Learned estimates of DFT results (not calculations):

ML-HSE06 + SOC gives the InAlSb (18.75% In)/Zn0.0625Mg0.9375Se0.5Te0.5 heterojunction, pseudomorphic on ZnTe(001) (remark: this method failed a lab check) an electron barrier from the first layer into the second of -0.1 eV.

ML-HSE06 + SOC predicts that the ZnO/InAlN (18.75% In) heterojunction, pseudomorphic on Al0.5Ga0.5N(0001) (remark: this method failed a lab check) has an electron barrier from the first layer into the second of 0.7 eV.

ML-HSE06 + SOC gives In0.125Al0.3125Ga0.5625As/AlAs on Zn0.4375Mg0.5625S(110) (remark: this method failed a lab check) an electron barrier from the first layer into the second of -0.3 eV.

ML-HSE06 + SOC gives the In0.5Ga0.5As0.6875Sb0.3125/AlGaSb (75% Al) heterojunction, pseudomorphic on In0.8125Al0.1875As(110) (remark: this method failed a lab check) an electron barrier from the first layer into the second of 0.9 eV.